ML-DD-r2SCANH with spin-orbit coupling gives PbIn8Ti7O28 (#1) a predicted band gap of 4.53 eV.
ML-r2SCAN+rVV10 gives rhombohedral RbSmS2(10-14) covered by sodalite-type Ca4Al6O13(100) (remark: this method failed a lab check) a work of separation of 0.87 J/m².
ML-r2SCAN predicts that Ti2ON2 (#45) has an energy of formation of -2.13 eV/atom.
ML-r2SCAN and PBEsol+U predicts that BaAlCrS4 (Imma) has an electronic permittivity of 7.10.
ML-r2SCAN gives calcium in copper at 450 K a free energy of segregation to grain boundaries of -1.41 eV.
ML-r2SCAN+rVV10 predicts that a CsHoZnSe3(010) slab (#63) has a surface energy of 0.32 J/m2.
ML-HSE06 gives LaFeGeO5 (#15) (remark: without LO-TO splitting) a top optical phonon of 823 cm-1.
ML-r2SCAN predicts that Be27TeS26 (#216) has a mean lattice thermal conductivity with one isotope of each element at 300 K by the Boltzmann equation in r2SCAN of 61 W/(m K).
ML-r2SCANh gives CdGaAlSiAs4 (#82) an electronic permittivity of 10.0.
ML-r2SCAN+rVV10 gives a-Sb36S64 (remark: a learned potential made the glass) a density of 3.91 g/cm³.
ML-r2SCAN+U gives GdY3V4O16 (C222) a bulk modulus of 138 GPa.
ML-r2SCAN and r2SCAN+rVV10 gives Ga3Ag3Sn3Se8S4 (#14) an electronic permittivity of 6.86.
ML-r2SCAN with HSE06 band edges predicts that a silicon monovacancy (VSi) in Mg3Al2Si3O12 (#230) (remark: further charges may be stable) has a transition level above valence band (+1/0) of 2.51 eV.
ML-DD-RSH-CAM predicts that a niobium interstitial (Nb(i)) in LuNbSe4 (#13) (remark: further charges may be stable) has a transition level above valence band (0/-1) of 1.00 eV.
ML-r2SCAN+rVV10 with HSE06 band edges predicts that B2 NdHg(100) on an orthorhombic TcP3(100) substrate (remark: this method failed a lab check; 4f levels left out) has an electron barrier of 0.28 eV.
ML-r2SCAN gives ThPt2Zn4 (#139) an energy of formation of -0.63 eV/atom.